Predictions of a model fitted to DFT for real and hypothetical materials (not simulated directly):

Task: estimate the ML-r2SCAN meta-GGA result for the CuIr2Ni(112) surface [P4/nmm, tetragonal].
Answer: adsorption energy of H by r2SCAN -0.63 eV

Q: What does ML-r2SCAN meta-GGA give for InCo5Ti2B2 [C2/m, monoclinic]?
A: The plasma frequency is 2.03 eV.

Task: estimate the ML-r2SCAN+rVV10 result for an isolated Al impurity in Bi-II.
Answer: heat of solution from its element 0.59 eV

Q: What does ML-HSE06 hybrid DFT give for interstitial H in AgSnO(AsO4) [C2/c] (remark: further charges may be stable)?
A: The transition level above valence band (+1/0) is 2.30 eV.

Q: What does ML-r2SCAN+rVV10 give for Sr(001) deposited on MoO2(010) (tugarinovite type) (remark: this method failed a lab check)?
A: The work of separation is 2.10 J/m².

Task: estimate the ML-r2SCAN meta-GGA result for the Ba3Ag/Al2O3 interface (remark: a learned potential made the glass; this method failed a lab check).
Answer: effective work function 3.26 eV

Q: What does ML-r2SCAN meta-GGA give for MnSi on InP(110)?
A: The interface energy is 2.03 J/m².

Q: What does ML-r2SCAN meta-GGA give for Ru9Pd8V8Nb [Pmmm, orthorhombic]?
A: The shear modulus is 102 GPa.